# Properties predicted by machine learning for known or invented materials

[ML-r²SCAN+rVV10] C16H20N4O4 [P-1]: electron band mass = 4.1 m₀
[ML-hybrid DFT (HSE06)] C₁₃H₁₃Br₃O₂S [P1̄, triclinic]: estimated energy band gap = 4.22 eV
[ML-DFT (r2SCAN)] VCoP(103) surface [Pnma, orthorhombic]: vacuum work function = 4.39 eV
[ML-RPBE] Cu5Au5Zn2 [C2/m], (131) surface: RPBE-calculated sulfur adsorption energy ΔE_S* = -0.76 eV
[ML-DFT (r2SCAN)] Cu₇Mg [Fm3̄m, cubic], Mg_Cu–Cu_Mg double antisite, charge: 0: ΔE for site exchange of a nearby atom pair = 0.06 eV
[ML-DFT (r2SCAN)] CaY₃Ni₈ [R3m, rhombohedral]: modulus of rigidity (G) = 46.4 GPa
[ML-DFT (r2SCAN)] YTiNbO₆ [Pna2₁, orthorhombic]: formation energy from the elements = -3.42 eV/atom
[ML-r²SCAN+rVV10] hexagonal TiB₂ (0001)/rhombohedral Ga₂O₃ (0001) interface (remark: this method failed a lab check): interfacial work of separation = 2.96 J/m2